Rough figures, taken from calculations and perturbed at random.

Checked the approximate r2SCAN with HSE06 band edges EF − Ev at the interface for GaN (101̄0) contacted by ScAs (remark: this method failed its lab check) and got 2.9 eV.
Approximate r2SCAN+rVV10 with HSE06 band edges | rhombohedral As (0001) on an orthorhombic SiB₃ (110) substrate (remark: this method failed a lab check: a barrier's change between two metals on one substrate) | EF − Ev at the interface | 1.44 eV
Question: For cubic Ca (100) on an orthorhombic AlInN₂ (100) [wurtzite (11-20)] substrate (remark: this method failed a lab check: a barrier's change between two metals on one substrate), what is the EF − Ev at the interface in approximate r2SCAN+rVV10 with HSE06 band edges? Answer: 1.75 eV.
In this work, the EF − Ev at the interface for Pt on diamond(001) (remark: this method failed its lab check) at the approximate r2SCAN with HSE06 band edges level is 0.42 eV.
If approximate r2SCAN+rVV10 with HSE06 band edges is used for a TiN (100) contact to monolayer PtTe₂ (remark: this method failed a lab check: a barrier's change between two contacts, against spectra), the resulting EF − Ev at the interface is about -0.49 eV.
System: cubic SmRh (100) on a cubic NaCl (100) substrate (remark: this method failed a lab check: a barrier's change between two metals on one substrate; 4f levels left out); functional: approximate r2SCAN+rVV10 with HSE06 band edges; EF − Ev at the interface: about 4.68 eV.
The EF − Ev at the interface that approximate r2SCAN with HSE06 band edges assigns to InAlP₂ (001) contacted by LaB₆ (remark: this method failed its lab check) is about 0.86 eV.
For trigonal SiTe₂ (011̄1) on a cubic SrZrO₃ (100) substrate (remark: this method failed a lab check: a barrier's change between two metals on one substrate), approximate r2SCAN+rVV10 with HSE06 band edges gives the EF − Ev at the interface as about 1.5 eV.
The entry for cubic V₃Sn (110) on an orthorhombic BaMgF₄ (010) substrate (remark: this method failed a lab check: a barrier's change between two metals on one substrate) records the approximate r2SCAN+rVV10 with HSE06 band edges EF − Ev at the interface as 7.48 eV.
